trigonal Ba3TiB2TeO11 in P312, at T = 300 K | ML-r²SCAN | isotopically pure lattice thermal conductivity 2.13 W/(m K)
amorphous P37Ga9Te36Se18 | ML-r2SCAN with HSE06's shift (remark: a learned potential made the glass; this method failed a lab check) | predicted Tauc gap 0.81 eV
junction between β-(AlxGa1−x)2O3 (x = 0.625) and β-(AlxGa1−x)2O3 (x = 0.75) on a (010) β-Ga2O3 substrate | an ML model of a dielectric-dependent hybrid+SOC (remark: this method failed a lab check) | electron barrier from the first layer into the second 0.18 eV
NaCa2IO6 in P21/c, (010) surface, from the bulk band edges | ML-r²SCAN | ionization energy 7.02 eV
tetragonal ZrTa4Nb5GaC9(102) surface in I-42m | ML-r²SCAN | surface energy 1.98 J/m2
junction between Al0.0625Ga0.9375As0.0625Sb0.9375 and InxAl1−xP (x = 0.375) on a (110) Ge substrate | ML-HSE06+SOC (remark: this method failed a lab check) | hole barrier from the first layer into the second 1.90 eV
hexagonal Li3Al2N3(10-10) surface in P63mc | ML-r²SCAN | surface energy 1.28 J/m2
tetragonal LaPd2Sn2(103) surface in I4/mmm | an ML model of the study of adsorption in HSE06+D4 (starting from r2SCAN's structures) | adsorption energy of OH by HSE06+D4 -1.14 eV
Pnma TiSi(210) contact to Pna21 ZnSiN2(010) | ML-r2SCAN+rVV10 with HSE06 band edges (remark: this method failed a lab check) | electron barrier 2.23 eV
tetragonal Lu2MoO6 in I-42m | ML-r²SCAN | shear modulus 41.4 GPa
monolayer TiS3 on HfSiS | ML-r2SCAN+rVV10 with HSE06 band edges (remark: this method failed a lab check) | electron barrier 0.30 eV
Pnma Sb2S3(100)/Fm-3m Mg2Si(110) heterostructure | ML-r2SCAN+rVV10 with HSE06 band edges | valence offset (film less substrate) -1.19 eV